Q: What does ML-r2SCAN with HSE06 band edges give for HfNi2Ga on Si(001), with segregated S (remark: this method failed a lab check)?
A: The Schottky barrier height for electrons is 0.4 eV.

Q: What does ML-r2SCAN with HSE06 band edges give for the interface between PtGe and diamond(001) (remark: this method failed a lab check)?
A: The Schottky barrier height for electrons is 4.6 eV.